Learned estimates of DFT results for real and hypothetical materials (not calculations):

At the ML-r2SCAN level, GdYHf₂O₇ (Cmc2₁, no. 36) shows a hole effective mass of 2.35 m₀. According to ML-r²SCAN+rVV10, without spin-orbit coupling, averaged at 300 K, over all directions, BaCaZnWO₆ (F-43m, no. 216) has an average hole effective mass of 1.70 m₀. According to ML-r2SCAN, ScSi₂O₆ (P-4b2, no. 117) has a hole effective mass of 5.1 m₀. According to ML-r²SCAN+rVV10, Cs₃Be₂Br₅ (Pnma, no. 62) has a hole effective mass of 8.0 m₀. At the ML-r²SCAN+rVV10 level, CsNaCdSe₂ (P3m1, no. 156) shows a hole effective mass of 1.26 m₀. At the ML-r2SCAN level, Pb₂AgPaS₅ (C2/c, no. 15) shows a hole effective mass of 0.93 m₀. At the ML-r²SCAN+rVV10 level, K₂ThBr₆ (P2₁/c, no. 14) shows a hole effective mass of 6.4 m₀. According to ML-r2SCAN, Ba₃AlSbO₇ (I4mm, no. 107) has a hole effective mass of 1.71 m₀. At the ML-r2SCAN level, LiBr₃ (Pnma, no. 62) shows a hole effective mass of 1.97 m₀. According to ML-r2SCAN, Be2GeSnAs4 (I-4) has a hole effective mass of 0.314 m₀. According to ML-r²SCAN+rVV10, YSiS₃ (P-31m, no. 162) has a hole effective mass of 1.55 m₀. At the ML-r²SCAN+rVV10 level, Rb₂SiCl₆ (Fm-3m, no. 225) shows a hole effective mass of 2.16 m₀. At the ML-r2SCAN level, Ca₂Zn₇F₁₈ (P-1, no. 2) shows a hole effective mass of 8.3 m₀. At the ML-r²SCAN+rVV10 level, ZrBH14C2N2 (P21/c) shows a hole effective mass of 6.5 m₀. According to ML-r²SCAN+U, BiGaO₃ (P-3m1, no. 164) has a hole effective mass of 1.52 m₀. According to ML-r2SCAN, LaY₆O₄(SbO₄)₄ (P-1, no. 2) has a hole effective mass of 11.5 m₀.